Surrogate-model predictions

{"formula": "film of ZrC (100) (Fm-3m) on SrTiO₃ (110) (Pm-3m)", "xc": "estimated r2SCAN+rVV10", "remark": "this method failed a lab check: work of separation", "work of separation [J/m²]": 1.42}
{"formula": "film of Si₃Ge (112) (P-4m2) [diamond structure (110)] on GaN (11-20) (P6₃mc)", "xc": "estimated r2SCAN+rVV10", "work of separation [J/m²]": 2.38}
{"formula": "Cd (0001) bonded to SrHfO₃ (001)", "xc": "estimated r2SCAN+rVV10", "remark": "this method failed a lab check: a work of adhesion's change between two substrates", "work of separation [J/m²]": 0.66}
{"formula": "film of BP (100) (F-43m) on SrTiO₃ (100) (Pm-3m)", "xc": "estimated r2SCAN+rVV10", "work of separation [J/m²]": 2.46}
{"formula": "P63/mmc Ti(0001) on Pm-3m LaMg(111)", "xc": "estimated r2SCAN+rVV10", "work of separation [J/m²]": 2.58}
{"formula": "film of Sr₂Nb₂O₇ (010) (Cmc2₁) on ZrOS (100) (P2₁3)", "xc": "estimated r2SCAN+rVV10", "work of separation [J/m²]": 1.66}
{"formula": "Pnma NiSi(111) on P63/mmc InGaO3(0001)", "xc": "estimated r2SCAN+rVV10", "remark": "this method failed a lab check: work of separation", "work of separation [J/m²]": 2.05}
{"formula": "P63/mmc Tl(10-11) on I4/mmm Ba2ZnN2(110)", "xc": "estimated r2SCAN+rVV10", "remark": "this method failed a lab check: work of separation", "work of separation [J/m²]": 0.72}